Estimates, from a fitted model

Columns: ML-estimated Debye temperature [kelvin]; ML-estimated thermal conductivity [W/mK]; ML-estimated Young's modulus [GPa]
CsBa2Se3 = 160 1.18 37
Ca3Cd4Ge4 = 280 2.10 90
Li2Pd3Si = 270 36.0 100
HfCo6Ge6 = 460 16.9 260
Zr0.1Ta0.9 = 250 29.8 170
Fe(SeO4)(OH) (space group C2/c) = 390 4.02 80
Ta0.71Fe0.29 = 300 15.0 250
Ca3As4Ga2 = 290 2.01 78
TlNiGa4 = 240 31.4 90
TiNb2Pd = 320 23.4 180
InP0.98Bi0.02 (space group F-43m) = 290 25.7 80
ClPrSn = 230 12.1 70
Co6Ni6Os = 440 60 240
GaSe3 = 200 1.57 37
Sr3ZnPdO6 = 410 1.57 150
STa = 360 25.2 250
Mn0.54Pd1.46 = 290 31.3 160
La(PtAg)2 = 200 31.6 100
Ho2Al4FeSi2 = 400 17.1 150
Rb2Pd3S4 = 170 1.89 25
HfPd2Bi = 160 9.2 80
Mn3AuAs = 260 7.0 120
HfZrTiVMo = 240 12.8 110
Tm2Fe2C3 = 380 4.41 180